Estimates from a network trained on simulations (not simulated directly).

We ran ML-r2SCAN meta-GGA on SrMgGa2 (Pnma) and found that its estimated band gap is 0.00 eV.

We ran ML-r2SCAN meta-GGA on the Tl$_2$CdSnTe$_3$Se(010) surface (Cm, no. 8) and found that its r2SCAN E$_{ad}$(CO) is -0.23 eV.

We ran ML-r2SCAN meta-GGA on the Co$_2$SnTa$_2$O$_9$(10$\bar{1}$4) surface (R$\bar{3}$c, no. 167) and found that its IP is 5.94 eV.

We ran ML-r2SCAN meta-GGA on ScAu on an AlGaSb$_2$ (110) substrate and found that its interface energy is 0.23 J m⁻².

When ScAg4 on Ga2AsSb(001) is calculated with ML-r2SCAN meta-GGA, the interface energy is 0.24 J m⁻².

When Co-Zr-B glass (22 at.% Zr and 8 at.% B, balance Co) is calculated with ML-r2SCAN meta-GGA (remark: a learned potential made the glass), the ρ is 8.03 g cm⁻³.

When Ag-Se-Si glass (29 at.% Se and 7 at.% Si, balance Ag) is calculated with ML-r2SCAN+rVV10 (remark: a learned potential made the glass), the ρ is 7.56 g cm⁻³.

We ran ML-r2SCAN meta-GGA on the (21-30) face of DyFe4B (#191) and found that its surface energy per unit area is 2.34 J m⁻².

We ran ML-r2SCAN meta-GGA on Mg$_4$NiAu$_3$ (P4/mmm, no. 123) and found that its unscreened plasma frequency is 7.35 eV.

We ran ML-HSE06 hybrid DFT on Ca2Zr2O5Cl2 (I4/mmm) and found that its estimated band gap is 5.43 eV.

When ErCoC (P1, no. 1) is calculated with ML-r2SCAN meta-GGA (remark: 4f levels left out), the estimated band gap is 0.00 eV.

We ran ML-HSE06+SOC on the Al$_{0.875}$Ga$_{0.125}$As$_{0.625}$Sb$_{0.375}$/Zn$_{0.6875}$Mg$_{0.3125}$S$_{0.3125}$Se$_{0.6875}$ heterojunction on a (001) InP substrate (remark: this method failed a lab check) and found that its conduction band offset E$_c$(Zn$_{0.6875}$Mg$_{0.3125}$S$_{0.3125}$Se$_{0.6875}$) − E$_c$(Al$_{0.875}$Ga$_{0.125}$As$_{0.625}$Sb$_{0.375}$) is -0.33 eV.

We ran ML-r2SCAN with HSE06 band edges on RhO2 on O-terminated diamond(111) (remark: this method failed a lab check) and found that its n-SBH is 3.75 eV.

When CaPO$_3$F·2H$_2$O (P$\bar{1}$, no. 2) is calculated with ML-r2SCAN+rVV10, the bulk modulus is 44.8 GPa.

When AlNbO$_4$ (Cm, no. 8) is calculated with ML-r2SCAN meta-GGA (remark: without LO-TO splitting), the highest phonon wavenumber at q = 0 (without LO–TO splitting) is 913 1/cm.

We ran ML-r2SCAN with HSE06 band edges on an O monovacancy in Bi$_2$TiO$_5$ (C2/c, no. 15) (remark: further charges may be stable) and found that its (0/-) defect level above the top of the valence band is 3.40 eV.